Output of a DFT surrogate for possibly hypothetical materials

Al3 Cu1 Ge2 Sc3 (No. 3) / ML-r2SCAN meta-GGA / interband ε2 at 1.5 eV 27.6
Hf3 Pd2 Sn3 (No. 189) / ML-r2SCAN meta-GGA / interband ε2 at 1.5 eV 27.9
Pd4 Ti1 V1 (No. 123) / ML-r2SCAN meta-GGA / interband ε2 at 1.5 eV 26.7
Ca6 Cr3 Fe1 Rh8 (No. 42) / ML-r2SCAN meta-GGA / interband ε2 at 1.5 eV 26.6
Bi2 Ir1 O5 (No. 71) / ML-r2SCAN meta-GGA / interband ε2 at 1.5 eV 3.37
Ni1 Pd1 Rh2 (No. 123) / ML-r2SCAN meta-GGA / interband ε2 at 1.5 eV 36.5
La2MnAgP (P4/mmm) / ML-r2SCAN meta-GGA / interband ε2 at 1.5 eV 15.4
Al1 Mn3 Sr3 Y2 Zn19 (No. 25) / ML-r2SCAN meta-GGA / interband ε2 at 1.5 eV 28.5
Cr15 Cu1 Mn4 S14 (No. 147) / ML-r2SCAN meta-GGA / interband ε2 at 1.5 eV 13.5
Er6 Fe1 Ge1 Ni1 (No. 189) / ML-r2SCAN meta-GGA / interband ε2 at 1.5 eV 23.2
Ca1 Ga1 Ru1 (No. 74) / ML-r2SCAN meta-GGA / interband ε2 at 1.5 eV 23.1
Fe1 Y8 Zr3 (No. 123) / ML-r2SCAN meta-GGA / interband ε2 at 1.5 eV 22.9
Ge2 Hf1 Ni1 Ta1 (No. 12) / ML-r2SCAN meta-GGA / interband ε2 at 1.5 eV 23.1
Ga1 Mg1 Pd1 (No. 74) / ML-r2SCAN meta-GGA / interband ε2 at 1.5 eV 23.1
Cr1 La2 Ru1 (No. 11) / ML-r2SCAN meta-GGA / interband ε2 at 1.5 eV 31.5
Y2Pt3AgGe4 (P-4m2) / ML-r2SCAN meta-GGA / interband ε2 at 1.5 eV 17.0